Surrogate-model predictions

Sc on Ca's site next to Y on Ca's site in CaF2 (space group Fm-3m) was studied in ML-estimated HSE06, where its binding energy (positive if they attract) (between neutral defects) equals 1.14 eV.
Within estimated HSE06, P on O's site next to interstitial K in MgO (space group Fm-3m) is found to have a binding energy (positive if they attract) (P_O(-1) + K_i(+1) → P_O–K_i(0)) of 0.71 eV.
Hafnium hopping between interstitial positions in rhombohedral LiTaO₃ (charge state +4) was studied in ML-estimated r2SCAN, where its migration barrier equals 3.33 eV.
Ta on Al's site next to Y on Al's site in wurtzite AlN (space group P63mc) was studied in surrogate HSE06, where its binding energy (positive if they attract) (Ta_Al(+1) + Y_Al(0) → Ta_Al–Y_Al(+1)) equals 0.27 eV.
The Ba_Hf-Coᵢ complex in monoclinic HfO₂ (space group P2₁/c) was studied in surrogate HSE06 (remark: shallow levels aren't counted), where its transition level above valence band (+3/+1) equals 0.81 eV.
Within estimated HSE06, the Be_In-Si_P complex in cubic InP (space group F4̄3m) is found to have a binding energy (positive if they attract) (Be_In(-1) + Si_P(-1) + h⁺ → Be_In–Si_P(-1)) of 0.15 eV.
Within ML-estimated HSE06, Nb on Al's site next to Zr on Al's site in alpha-Al2O3 (space group R-3c) is found to have a binding energy (positive if they attract) (Fermi level at mid-gap) of -0.19 eV.
Within ML-HSE06, the Bi_Ge-Se_Ge complex in α-Ge (remark: shallow levels aren't counted) is found to have a transition level below conduction band (+2/+1) of 0.57 eV.